Machine-learning estimates, not calculations

HfO₂(001) [Pbca] on a K2NiF4-type Ba₂ZrS₄(001) substrate by ML-estimated r2SCAN+rVV10 → work of separation 0.9 J m⁻²
cubic Ir(100) on a CaCu5-type YCo₅(101̄0) substrate by ML-estimated r2SCAN+rVV10 → work of separation 5.2 J m⁻²
hexagonal MoN(101̄0) on a tetragonal ThOSe(001) substrate by ML-estimated r2SCAN+rVV10 (remark: this method failed a lab check: work of separation) → work of separation 0.8 J m⁻²
Pm-3m ScRh3(111) on Fm-3m Al(100) by ML-estimated r2SCAN+rVV10 → work of separation 4.3 J m⁻²
P-3m1 HfTe2(0001) on Cc Cu2GeSe3(010) by ML-estimated r2SCAN+rVV10 (remark: this method failed a lab check: work of separation) → work of separation 0.2 J m⁻²
fcc Cu(110) on a cubic SrPd₂(100) substrate by ML-estimated r2SCAN+rVV10 → work of separation 2.4 J m⁻²
P21212 Pd7Se4(110) on I41/a SrMoO4(101) by ML-estimated r2SCAN+rVV10 (remark: this method failed a lab check: work of separation) → work of separation 0.7 J m⁻²
TiSi₂(010) [Fddd] on a cubic CuI(110) substrate by ML-estimated r2SCAN+rVV10 (remark: this method failed a lab check: work of separation) → work of separation 1.1 J m⁻²
Ce(001)/LaGaO₃(010) by ML-estimated r2SCAN+rVV10 (remark: this method failed a lab check: a work of adhesion's change between two substrates) → work of separation 3.8 J m⁻²
Y(0001) on TiSi2(001) (C54 structure) by ML-estimated r2SCAN+rVV10 (remark: this method has passed no lab check, and failed one on pairs that react) → work of separation 2.9 J m⁻²
P-3m1 Sm2O2Se(01-11) on Cmcm InI(001) by ML-estimated r2SCAN+rVV10 → work of separation 0.4 J m⁻²
Cmcm ZrGe2(010) on I4/mcm Ta2Si(211) by ML-estimated r2SCAN+rVV10 → work of separation 3.4 J m⁻²
monoclinic TaAs₂(101̄) on an orthorhombic PdSi(101) substrate by ML-estimated r2SCAN+rVV10 → work of separation 1.6 J m⁻²
cubic SrCl₂(110) on a skutterudite IrAs₃(110) substrate by ML-estimated r2SCAN+rVV10 → work of separation 0.6 J m⁻²
L12 PaIr₃(100) on a tetragonal PbTiO₃(100) substrate by ML-estimated r2SCAN+rVV10 (remark: this method failed a lab check: work of separation) → work of separation 3 J m⁻²
hexagonal Hf₃Al₃C₅(0001) on a face-centered cubic Pd(110) substrate by ML-estimated r2SCAN+rVV10 → work of separation 4.6 J m⁻²
pyrite-type PdSb₂(100) on a cubic KZnF₃(100) substrate by ML-estimated r2SCAN+rVV10 (remark: this method failed a lab check: work of separation) → work of separation 0.4 J m⁻²
Sb(0001)/LiCl(110) by ML-estimated r2SCAN+rVV10 (remark: this method failed a lab check: a work of adhesion's change between two substrates) → work of separation 0.2 J m⁻²
face-centered cubic Rh(111) on a hexagonal BeO(0001)B substrate by ML-estimated r2SCAN+rVV10 (remark: this method failed a lab check: work of separation) → work of separation 1.4 J m⁻²
orthorhombic LaInO₃(100) on a tetragonal BaSrTi₂O₆(110) [perovskite (100)] substrate by ML-estimated r2SCAN+rVV10 → work of separation 1.6 J m⁻²
CuZn(110)/ZrSiO₄(101) by ML-estimated r2SCAN+rVV10 (remark: this method failed a lab check: a work of adhesion's change between two substrates) → work of separation 1.2 J m⁻²
hexagonal TaB₂(101̄1) on a monoclinic SrBiO₃(101̄) substrate by ML-estimated r2SCAN+rVV10 (remark: this method failed a lab check: work of separation) → work of separation 2.8 J m⁻²
ε-ZnO₂H₂(001) on a tetragonal Ba₂HfS₄(001) substrate by ML-estimated r2SCAN+rVV10 → work of separation 1.3 J m⁻²
Y(0001)/MoB₂(101̄4) by ML-estimated r2SCAN+rVV10 (remark: this method has passed no lab check, and failed one on pairs that react) → work of separation 3.6 J m⁻²
orthorhombic Ag₂GeS₃(110) on a cubic NaBr(100) substrate by ML-estimated r2SCAN+rVV10 → work of separation 0.2 J m⁻²
Fm-3m Al(110) on Ibam Ba2ZnSb2(010) by ML-estimated r2SCAN+rVV10 (remark: this method failed a lab check: work of separation) → work of separation 0.8 J m⁻²
Fm-3m TaN(100) on I41/amd Sn(101) by ML-estimated r2SCAN+rVV10 → work of separation 1.4 J m⁻²
WC-type ZrTe(112̄0) on a cubic CaS(100) substrate by ML-estimated r2SCAN+rVV10 (remark: this method failed a lab check: work of separation) → work of separation 0.6 J m⁻²
R-3m PtCoO2(0001) on P4/mmm FePd(001) by ML-estimated r2SCAN+rVV10 → work of separation 6.1 J m⁻²
rhombohedral RbTbSe₂(101̄1) on a tetragonal AgAlS₂(110) substrate by ML-estimated r2SCAN+rVV10 → work of separation 0.4 J m⁻²
tetragonal ThOTe(001) on a B1 LiF(100) substrate by ML-estimated r2SCAN+rVV10 → work of separation 0.2 J m⁻²
orthorhombic Cu₂ZnSiS₄(110) on a wurtzite-stannite Cu₂MgSiS₄(110) substrate by ML-estimated r2SCAN+rVV10 → work of separation 0.9 J m⁻²